Estimated by a model fitted to DFT

compound  space group  system  theory  binding energy (energy released on pairing) for (Mn_Si-Ti_Si)[2+] from Mn_Si[2+] + Ti_Si[0] [eV]
tetragonal HfSiO4  #141  pair made of substitutional Mn on the Si site and substitutional Ti on the Si site  estimated HSE06 hybrid DFT  0.15